tetragonal ordered SrSi₀.₅Ge₀.₅Pt₂ in P4/nmm, #129 / ML-r2SCAN meta-GGA / resistivity × MFP, worst axis 53 ×10⁻¹⁶ Ω m²
La2NiPd4Sn3 in P-4m2 / ML-r2SCAN meta-GGA / min. plasma freq. 2.5 eV
Cs3Mn4V12O36 in Cm / ML-r2SCAN+U / energy separation to the next conduction band of the same spin 0.1 eV
trigonal Zr₇Ta₈Mn₃Nb₃Al₁₄ in P3̄m1, #164 / ML-r2SCAN meta-GGA / formation energy per atom including spin-orbit coupling -0.4 eV per atom
Mo(110) on OsB2(110) (ruthenium diboride structure) / ML-r2SCAN+rVV10 (remark: this method failed a lab check) / work of adhesion (capped at twice the metal surface energy) 5 J/m²
rhombohedral Sr₂BiSbO₆ in R3̄, #148 / ML-r2SCAN shifted to the HSE06 gap with spin–orbit coupling / ordinary index n_o at 589 nm (E ⊥ c) 2.2
orthorhombic lithium platinum selenide Li₂PtSe₂ in Cmc2₁, #36 / ML-r2SCAN meta-GGA / highest piezoelectric harvester figure of merit 0.4 GPa
orthorhombic rubidium actinium nickel oxide RbAcNiO₃ in Cmcm, #63 / ML-r2SCAN+U / ρ 6.0 g/cm3
orthorhombic KMnNbGeN₄ in Pmc2₁, #26 / ML-HSE06 hybrid DFT / refractive index anisotropy (Δn) 0.22
YMgAlSe4 in Imma / ML-r2SCAN meta-GGA / specific heat at constant volume at 298 K 0.36 J/g·K
hexagonal Sc₅AgPb₃ intermetallic in P6₃/mcm, #193 / ML-r2SCAN meta-GGA / Poisson ratio (ν) 0.26
monoclinic BiGeF₇ in P2₁, #4 / ML-r2SCAN meta-GGA / band gap pressure coefficient 15 meV/GPa
tetragonal Sc₅NiPt₄ intermetallic in P4/mmm, #123 / ML-r2SCAN meta-GGA / L* 74
rhombohedral RbHoS₂(101̄4) on rhombohedral Ni₃C(011̄2) / ML-r2SCAN+rVV10 / minimum distance across the interface d_min 2.2 Å
triclinic strontium copper vanadium oxide Sr₂CuVO₆ in P1̄, #2 / ML-r2SCAN with spin–orbit coupling / r2SCAN band gap with spin-orbit coupling 0.6 eV
hexagonal Ti₂AuAl₃ intermetallic in P6₃/mmc, #194 / ML-r2SCAN meta-GGA / volume-normalized absorption cross section of a small nanosphere in water (400–700 nm) 15 μm²/μm³
triclinic bismuth cadmium oxide Bi₂CdO₄ in P1̄, #2 / ML-r2SCAN shifted to the HSE06 gap / direct optical absorption onset E_onset at 10 μm⁻¹ 4.1 eV
orthorhombic LaYCuPt intermetallic in Amm2, #38 / ML-r2SCAN meta-GGA / average sound velocity 1.8 km/s
tetragonal zinc copper selenide ZnCu₂Se₄ in I4₁/amd, #141 / ML-r2SCAN meta-GGA / energy of cohesion 3.0 eV per atom
tetragonal ScSn₂Pt intermetallic in P4/mmm, #123 / ML-r2SCAN meta-GGA / imaginary part of the dielectric function at 633 nm 25
hexagonal Rh₂Sn intermetallic in P6₃/mmc, #194 / ML-r2SCAN meta-GGA / ε″ (interband, 0.75 eV) 43
rhombohedral Ca₂LaSbO₆ in R3̄, #148 / ML-r2SCAN shifted to the HSE06 gap with spin–orbit coupling / optical birefringence (λ → ∞) 0.04
monoclinic AgBiO(SO₄) in C2/c, #15 / ML-r2SCAN meta-GGA / r2SCAN gap without SOC 2.2 eV
hexagonal Ba₄MgZrAl₆ intermetallic in P6₃/mmc, #194 / ML-r2SCAN meta-GGA / min. plasma freq. 2.0 eV